Calculated results with some random noise added

{"formula": "monoclinic gallium oxide", "case": "S_O-Ga_i complex", "xc": "approximate HSE", "remark": "S_O–Ga_i(+3) may not be converged", "transition level ε(+/3+) measured from the VBM [eV]": 3.98}
{"formula": "m-zirconia", "case": "Cl_O-Y_Zr complex", "xc": "approximate HSE", "binding energy Eb (EF = Ev + Eg/2, isolated defects minus complex) [eV]": 0.55}
{"formula": "baddeleyite-type hafnium oxide", "case": "S_O-S_O complex", "xc": "approximate HSE", "remark": "a level of S_O–S_O may be missing", "binding energy Eb (S_O⁰ + S_O²⁺ -> (S_O–S_O)²⁺, isolated defects minus complex) [eV]": 1.49}
{"formula": "diamond cubic silicon", "case": "Bi_Si-N_i complex", "xc": "approximate HSE", "transition level ε(0/+) measured from the VBM [eV]": 0.65}
{"formula": "ordered Hf0.5Zr0.5O2", "sg": "Pc", "case": "F_O-H_i complex, an ordered alloy", "xc": "approximate HSE", "transition level ε(2-/0) measured from the VBM [eV]": 4.96}
{"formula": "rhombohedral lanthanum aluminate", "sg": "R-3c", "case": "Hf_Al-Va_O complex", "xc": "approximate HSE", "transition level ε(-/0) measured from the VBM [eV]": 4.91}
{"formula": "hexagonal gallium nitride", "case": "Ca_Ga-P_N complex", "xc": "approximate HSE", "remark": "Ca_Ga–P_N can rearrange into a lower defect", "binding energy Eb (neutral pair from neutral constituents, isolated defects minus complex) [eV]": 0.16}
{"formula": "4H-silicon carbide", "case": "substitutional vanadium impurity at the Si site next to interstitial H", "xc": "approximate HSE", "transition level ε(-/0) measured from the VBM [eV]": 2.63}
{"formula": "quartz (silica)", "sg": "P3221", "case": "S_O-Cu_i complex", "xc": "approximate HSE", "binding energy Eb (neutral pair from neutral constituents, isolated defects minus complex) [eV]": 0.92}
{"formula": "wurtzite AlN", "sg": "P63mc", "case": "interstitial N", "xc": "approximate HSE", "transition level ε(-/0) measured from the VBM [eV]": 3.01}
{"formula": "α-alumina", "sg": "R-3c", "case": "Ti_Al-Y_Al complex", "xc": "approximate HSE", "binding energy Eb (Ti_Al⁻ + Y_Al⁰ + e⁻ -> (Ti_Al–Y_Al)²⁻, isolated defects minus complex) [eV]": 0.57}